However they are worded, all statements below give machine-learned estimates of the named method's results, not calculations or measurements. Some random noise has been added.

The ML-estimated r²SCAN relaxed separation work for the Pt(001)/rock salt-type KCl(110) stack with 4.4e14 atoms/cm² of carbon between the layers (remark: not checked against measurements) is about 0.40 J m-2.
The ML-estimated HSE06 number for the interstitial detachment energy (cost of moving the added interstitial far from the cluster, all species neutral) of the dopant-decorated vacancy Sn4V in diamond cubic Si (Fd-3m) after capturing the Ru_i defect is 1.9 eV.
Within the ML-estimated HSE06 approximation, the binding energy of the complex for neutral pair from neutral constituents (energy cost of separating the pair) for a complex of a Zn interstitial defect and a Co interstitial defect in fluorite CaF2 takes the value about -0.7 eV.
Based on ML-estimated r²SCAN, the relaxed work of separation (cost per unit area of detaching the film, with the impurity on the more favourable face) for Pt(111) on B-type pentoxide-type Nb2O5(111) with 1.4e15 atoms/cm² of fluorine trapped beneath the film (remark: not checked against measurements) is estimated at about 0.58 J m-2.
Checked the ML-estimated r²SCAN best-site segregation energy (interface minus semiconductor interior) for cobalt at an interstitial site where YPt2 (relaxed from COD 2310882) meets Si(110) (remark: an idealized interface) and got -1.8 eV.
Property: relaxed separation work (lower of the values for leaving the impurity on the film or on the substrate); system: a film of W(110) on HfO2(001) (baddeleyite type) with 6.3e14 atoms/cm² of aluminum at the interface (remark: not checked against measurements); ML-estimated r²SCAN value: 1.2 J m-2.
The short answer is that the ML-estimated r²SCAN segregation energy per dopant atom for the Ag_i defect where ZrGe meets Si(111) (remark: an idealized interface) is about -1.1 eV.
Applied to an interstitial fluorine atom held at a monovacancy with one B substituted in its first shell in diamond-cubic germanium (remark: all defects neutral), ML-estimated HSE06 gives the interstitial-to-cluster binding energy as 2.60 eV.
For the defect in Ge made by adding a single carbon interstitial to the Bi2V cluster (remark: all defects neutral), the ML-estimated HSE06 incremental interstitial binding energy is 2.35 eV.
The value we adopt for the ML-estimated r2SCAN+rVV10 impurity-modified work of separation of an overlayer of Ag(111) on fluorite-type NiSi2(111) with 1.0e15 magnesium atoms per square centimetre at the buried interface (remark: this method has passed no lab check, and failed one on pairs that react) is about 2.3 J m-2.
Within the ML-estimated r2SCAN+rVV10 approximation, the relaxed work of separation (impurity left on the energetically preferred surface) for In(101) on TaN(110) (rock salt type) with an amount of chlorine equivalent to 1.36 ML between them (remark: this method has passed no lab check, and failed one on pairs that react) takes the value 2.32 J m-2.
In the case of Pd(111) on monoclinic tungsten trioxide-type WO3(010) with fluorine at an areal density of 9.0 nm^-2 between them (remark: this method failed a lab check: a work of adhesion's change between two substrates), the interfacial work of separation (both surfaces relaxed, impurity retained by the one that binds it more strongly) from ML-estimated r2SCAN+rVV10 is 0.73 J m-2.
ML-estimated r²SCAN solute segregation energy (energy with the dopant at its preferred interface site less that with it in the semiconductor) for the selenium-on-Si substitution at the interface that SiGe(110) forms with ZrGe (FeB type) (remark: an idealized interface): -2.2 eV.
Question: For a single hydrogen interstitial at the interface between YSi (CrB type) and SiGe(001) (remark: an idealized interface), what is the minimum segregation energy (interface minus semiconductor interior, at the most favourable site) in ML-estimated r²SCAN? Answer: -0.97 eV.
ML-estimated HSE06 predicts the Eb for neutral pair from neutral constituents (energy released on pairing) for a pair made of a Hf monovacancy and substitutional Cu on the Si site in HfSiO₄ (#141) to be about 0.89 eV.
Density functional theory with ML-estimated r²SCAN puts the interfacial work of separation (both surfaces relaxed, impurity retained by the one that binds it more strongly) for the interface between Ni(111) and monoclinic tungsten trioxide-type WO3(010) containing magnesium at an areal density of 5.4 nm^-2 (remark: not checked against measurements) at about 1.2 J m-2.
